Predictions of a model fitted to DFT (not first-principles results).

* MgRh₂Al₂ (I4₁32): ML-r²SCAN plasma energy ħω_p 2.4 eV
* ordered Mg₁.₅Zn₀.₅Sc₂Ti₂Rh (P6̄m2): ML-r²SCAN plasma energy ħω_p 1.8 eV